{"compound": "Ni(111) on Ta-ended Ta2N(0001) (ε-Fe2N structure)", "method": "ML-r2SCAN+rVV10", "remark": "this method failed a lab check", "work of separation [J/m²]": 5.75}
{"compound": "AuSn₄ (010)/Cu₂CdSnTe₄ (001)", "method": "ML-r2SCAN+rVV10", "remark": "this method failed a lab check", "work of separation [J/m²]": 0.60}
{"compound": "CsB4CN3", "space_group": "P63/mmc", "system": "(11-20) surface", "method": "ML-DFT (r2SCAN)", "surface energy γ [J/m²]": 1.41}
{"compound": "amorphous SiO₂/HfO₂ gate stack with 50% Sr–50% Sn oxide dipole layer", "method": "ML-DFT (r2SCAN)", "remark": "a learned potential made the glass; this method failed a lab check; the HfO2 is largely crystalline", "Vth change [V]": -0.636}
{"compound": "Cs2RhF6", "space_group": "P-3m1", "method": "ML-GW (G0W0 from r2SCAN)", "predicted energy gap [eV]": 3.23}
{"compound": "film of ZrMo₂O₈ (111̄) on InGaAs₂ (100) [zincblende (110)]", "method": "ML-r2SCAN+rVV10 with HSE06 band edges", "E_v(film) - E_v(substrate) [eV]": -3.73}
{"compound": "CdInPS", "space_group": "P3m1", "system": "N on S's site", "method": "ML-r2SCAN with HSE06 band edges", "remark": "further charges may be stable", "acceptor ionization energy (0/-1) [eV]": 0.11}
{"compound": "Li₄Ni₃V₂Sb₃O₁₆", "space_group": "Cm", "method": "ML-r2SCAN+U", "electron band mass [m_e]": 3.8}